Estimates, from a fitted model

# ML-estimated energy gap [electron-volts]; ML-estimated rigidity [GPa]; ML-estimated bulk modulus B [GPa]; ML-estimated highest zone-centre phonon frequency [cm⁻¹]
LaRbGeS4: 3.44, 13.5, 24.0, 420
Er2CsFS7: 2.43, 18.7, 34.2, 550
K2As3O8: 4.03, 31.1, 59, 940
V0.1Mo0.9Se2: 1.30, 32.7, 46.6, 370